Output of a DFT surrogate for known or invented materials (not first-principles results)

ML-RPBE run on rhombohedral Mo3Se3I (space group R-3, No. 148), (0001) slab finished: ΔE_NH2* (RPBE) = 0.42 eV
ML-DFT-r2SCAN run on tetragonal MgNb2Ir2 (space group P4/mbm, No. 127), (201) slab finished: adsorption energy E_ads of H at the r2SCAN level = -0.96 eV
an ML model of the study of adsorption in HSE06+D4 (starting from r2SCAN's structures) run on monoclinic Mg4Zr6Mo6Sb2C9 (space group C2/m, No. 12), (001) slab finished: H* adsorption energy ΔE_ads (hybrid DFT, HSE06+D4) = -0.25 eV
an ML model of the study of adsorption in HSE06+D4 (starting from r2SCAN's structures) run on MnFe5Si3 (space group P-31m), (0001) surface finished: C* adsorption energy ΔE_ads (hybrid DFT, HSE06+D4) = 2.53 eV
an ML model of the study of adsorption in HSE06+D4 (starting from r2SCAN's structures) run on rhombohedral TmBiO3 (space group R3c, No. 161), (11-20) slab finished: F* adsorption energy ΔE_ads (hybrid DFT, HSE06+D4) = -0.01 eV
ML-RPBE run on triclinic NaTi6O11 (space group P-1, No. 2), (1-10) slab finished: RPBE adsorption energy of H = -0.01 eV
ML-RPBE run on orthorhombic distrontium silicide (space group Pnma, No. 62), (011) slab finished: RPBE adsorption energy of N = -0.47 eV
ML-RPBE run on monoclinic Ti5CO5 (space group C2/m, No. 12), (401) slab finished: RPBE adsorption energy of H = -0.01 eV
ML-DFT-r2SCAN run on monoclinic FeIr5 (space group C2/m, No. 12), (20-1) slab finished: energy of adsorption of NH3 (r²SCAN meta-GGA) = -1.23 eV
ML-RPBE run on MgFeSe6 (space group P4/mmm), (112) surface finished: RPBE adsorption energy of O = 1.30 eV
an ML model of the study of adsorption in HSE06 (starting from r2SCAN's structures) run on orthorhombic BaSrCu2S3 (space group Pmmm, No. 47), (110) slab finished: CO adsorption energy (HSE06) = -0.54 eV
an ML model of the study of adsorption in HSE06 (starting from r2SCAN+rVV10's structures) run on monoclinic AgZnCoS3 (space group Cm, No. 8), (201) slab finished: CO adsorption energy (HSE06) = -0.64 eV
an ML model of the study of adsorption in HSE06 (starting from r2SCAN's structures) run on rhombohedral GaCrSe2 (space group R-3m, No. 166), (01-15) slab finished: CO adsorption energy (HSE06) = -0.42 eV
ML-DFT-r2SCAN run on hexagonal titanium tin carbide (space group P63/mmc, No. 194), (11-20) slab finished: adsorption energy E_ads of H at the r2SCAN level = -0.70 eV
ML-DFT-r2SCAN run on tetragonal tungsten silicide (space group I4/mmm, No. 139), (102) slab finished: energy of adsorption of COOH (r²SCAN meta-GGA) = -1.49 eV
an ML model of the study of adsorption in HSE06+D4 (starting from r2SCAN's structures) run on rhombohedral Y3Rh8Pt (space group R-3m, No. 166), (10-17) slab finished: adsorption energy E_ads of OH calculated using HSE06 with the D4 dispersion correction = -1.53 eV
ML-RPBE run on tetragonal ScNbCoRu (space group P4mm, No. 99), (001) slab finished: RPBE adsorption energy of H = -0.66 eV
an ML model of the study of adsorption in HSE06 (starting from r2SCAN's structures) run on W4CoSi10 (space group I4/m), (100) surface finished: E_ad of H using HSE06 = -0.64 eV
an ML model of the study of adsorption in HSE06+D4 (starting from r2SCAN's structures) run on Li3BaCuTe3 (space group Pmm2), (010) surface finished: adsorption energy E_ads of OH calculated using HSE06 with the D4 dispersion correction = 0.10 eV
an ML model of the study of adsorption in HSE06 (starting from r2SCAN's structures) run on triclinic Fe4Pt5B (space group P1, No. 1), (100) slab finished: E_ad of H using HSE06 = -0.58 eV
ML-BEEF-vdW, on RPBE's structures run on tetragonal Al5Si2NiP6N2 (space group I-4m2, No. 119), (112) slab finished: H adsorption energy (BEEF-vdW) = -0.74 eV
ML-DFT-r2SCAN run on tetragonal Pt2CuAl (space group P4/mmm, No. 123), (001) slab finished: adsorption energy E_ads of C at the r2SCAN level = 3.05 eV
ML-RPBE run on trigonal ordered Zr0.75Ti0.25Co2 (space group P-3, No. 147), (0001) slab finished: RPBE adsorption energy of S = -2.69 eV
an ML model of the study of adsorption in HSE06+D4 (starting from r2SCAN's structures) run on KRbSn3Ge3As6 (space group Pbam), (111) surface finished: O* adsorption energy ΔE_ads (hybrid DFT, HSE06+D4) = 0.49 eV
ML-RPBE run on monoclinic Zn3Se2S (space group Cc, No. 9), (010) slab finished: RPBE adsorption energy of H = 1.73 eV
ML-DFT-r2SCAN run on tetragonal TaV3Co3Pt8Au (space group P4/mmm, No. 123), (102) slab finished: adsorption energy E_ads of H at the r2SCAN level = -0.72 eV
ML-RPBE run on hexagonal Ti2MnPt3 (space group P63/mmc, No. 194), (11-20) slab finished: RPBE adsorption energy of S = -2.30 eV
ML-RPBE run on tetragonal Th3Al2C (space group I4/mmm, No. 139), (105) slab finished: RPBE adsorption energy of Cl = -2.43 eV
ML-DFT-r2SCAN run on Ti11N12 (space group P-1), (001) surface finished: energy of adsorption of NH3 (r²SCAN meta-GGA) = -0.86 eV
ML-RPBE run on rhombohedral Ge3Te2I2 (space group R-3m, No. 166), (02-21) slab finished: RPBE adsorption energy of H = 0.77 eV
ML-DFT-r2SCAN run on tetragonal V5Al4 (space group I4/mmm, No. 139), (110) slab finished: adsorption energy E_ads of H at the r2SCAN level = -1.01 eV
an ML model of the study of adsorption in HSE06 (starting from r2SCAN's structures) run on BaTi8NbSn26AlO5 (space group I4mm), (001) surface finished: E_ad of Cl using HSE06 = -0.87 eV